Machine-learning estimates for possibly hypothetical materials

CdAlSiAs<sub>3</sub> in P-3, no. 147
functional: ML-DFT (r2SCAN)
remark: without LO-TO splitting
highest-frequency Γ mode without LO–TO splitting: 438 1/cm

Ca9Ta3Ti2Zn33Au in P3m1
functional: ML-DFT (r2SCAN)
intraband plasma frequency: 2.26 eV

Fm-3m Al(110) on P43212 ZnP2(001)
functional: ML-r²SCAN+rVV10 with HSE06 band edges
remark: this method failed a lab check
Schottky barrier height for electrons: 0.86 eV

Zn(0001) deposited on SrO(001)
functional: ML-r²SCAN+rVV10
remark: this method failed a lab check
work of interfacial separation per unit area: 0.81 J m⁻²